ML estimates for known or invented materials (not simulated directly)

ML-r2SCAN+rVV10 predicts that Ca4La6Bi5Pt10 (P-1) has an ωp of 1.86 eV.
ML-DFT-r2SCAN gives Mg₄CaSr (F-43m, #216) an ωp of 4.70 eV.
ML-DFT-r2SCAN predicts that Ag₂RhSr₄ (P-3m1, #164) has an ωp of 2.84 eV.
ML-DFT-r2SCAN gives Zn₃Ni (P6₃cm, #185) an ωp of 5.81 eV.
ML-r2SCAN+rVV10 gives Sn₃Y₆AsTe₂ (C2/m, #12) an ωp of 2.61 eV.
ML-r2SCAN+rVV10 predicts that ScCu₂Te₃ (C2/m, #12) has an ωp of 2.52 eV.
ML-DFT-r2SCAN gives CrMn4Bi (C2/m) an ωp of 2.86 eV.
ML-r2SCAN+rVV10 gives Bi₄NaTe₇ (P-3m1, #164) an ωp of 1.61 eV.